Surrogate-model predictions for real and hypothetical materials (not calculations).

At the ML-r²SCAN level, Tl2Ta3NbO11 (C2/c, monoclinic) shows a formation energy of -2.70 eV atom⁻¹. At the ML-r²SCAN level, Sr15Al2SiMoO20 (Ima2) shows a formation energy of -2.95 eV atom⁻¹. At the ML-r²SCAN level, Cs5Mo4O14Br (P1, triclinic) shows a formation energy of -2.23 eV atom⁻¹. According to ML-r²SCAN+rVV10, C44H30O4 (P-1, triclinic) has a formation energy of -0.05 eV atom⁻¹.